Surrogate-model predictions

## 2H-WS2, (F_S + Ta_W) complex
ML-hybrid DFT (HSE06) results
binding energy of the complex for F_S^{×} + Ta_W′ ⇌ (F_S–Ta_W)′ (positive = bound): 0.43 eV

## quartz (SiO2) in #154, (Li_i + N_i) complex
ML-predicted hybrid DFT (HSE06) results
remark: shallow levels aren't counted
trap level E_t − E_v (-2/0): 7.67 eV